Compound & Symmetry & System & Method & Remark & Trap level Et − Ev (1−/0) [eV] \\
\hline
stannite-type Cu2Se4SiZn & - & missing zinc atom & ML-r2SCAN+rVV10 with HSE06 band edges & further charges may be stable & 0.04 \\
Li3VO4 & Pnma & V vacancy & ML-HSE06 & further charges may be stable & 3.60 \\
CaTiSeO6 & P312 & N on Se's site & ML-HSE06 & further charges may be stable & 2.04 \\
As3Ge2Mg2P & C2 & missing arsenic atom & ML-HSE06 & further charges may be stable & 0.70 \\
Cu2MnS4Sb & Pmn21 & missing sulfur atom & ML-DD-RSH-CAM & further charges may be stable & 1.16 \\
Cu4Ge3S5Te4Zn2 & P21/c & missing copper atom & ML-r2SCAN with HSE06 band edges & further charges may be stable & 0.04 \\
As2O7Si2 & P-1 & missing silicon atom & ML-HSE06 & further charges may be stable & 2.19 \\
Al2S3 & R-3c & carbon substituting for sulfur & ML-PBE0 & further charges may be stable & 1.18 \\
PbNb2O6 & R3m & interstitial O & ML-r2SCAN with HSE06 band edges & further charges may be stable & 1.74 \\
CdCu2GeSe3Te & Cm & antimony substituting for tellurium & ML-HSE06 & further charges may be stable & 0.39 \\
GeLiO5Sb & Pnma & missing oxygen atom & ML-r2SCAN with HSE06 band edges & further charges may be stable & 3.98 \\
AlN & P63mc & carbon substituting for nitrogen & ML-PBE0 & further charges may be stable & 2.02 \\
HgMg2Te3 & Cc & lithium substituting for magnesium & ML-HSE06 & further charges may be stable & 0.20 \\
Mg2Sn2As3P & C2 & Li on Mg's site & ML-r2SCAN+rVV10 with HSE06 band edges & further charges may be stable & 0.03 \\
HfS2 & P63/mmc & lanthanum substituting for hafnium & ML-r2SCAN+rVV10 with HSE06 band edges & further charges may be stable & 0.20 \\
RhNbO4 & C2/m & Nb vacancy & ML-r2SCAN with HSE06 band edges & further charges may be stable & 1.08 \\
K2O4U & I4/mmm & vanadium substituting for uranium & ML-DD-RSH-CAM & further charges may be stable & 2.99 \\
CdHgS2 & Pmn21 & lithium substituting for cadmium & ML-r2SCAN with HSE06 band edges & further charges may be stable & 0.04 \\
Ag2HIO & Pnma & missing iodine atom & ML-r2SCAN with HSE06 band edges & further charges may be stable & 1.84 \\
minrecordite (C2CaO6Zn) & - & nickel substituting for zinc & ML-r2SCAN with HSE06 band edges & further charges may be stable & 5.13 \\
CoS & Pa-3 & sulfur-on-cobalt antisite & ML-HSE06 & further charges may be stable & 1.09 \\
AsIn2P & P-4m2 & manganese substituting for indium & ML-r2SCAN+rVV10 with HSE06 band edges & further charges may be stable & 0.30 \\
AlInN2 & Pmc21 & magnesium substituting for indium & ML-DD-RSH-CAM & further charges may be stable & 0.70 \\
Cu2GeHgS3Se & Cm & lithium substituting for mercury & ML-r2SCAN with HSE06 band edges & further charges may be stable & 0.03 \\